Output of a DFT surrogate (not simulated directly)

## amorphous Ti88B12
ML-r2SCAN results
remark: a learned potential made the glass
density: 4.57 g/cm³

## a-P–Zr–Al–Si–O–N (13.1 at.% P, 12 at.% Zr, 6.6 at.% Al, 4.7 at.% Si, 38.1 at.% O and 25.4 at.% N)
ML-r2SCAN+rVV10 results
remark: a learned potential made the glass
density: 3.84 g/cm³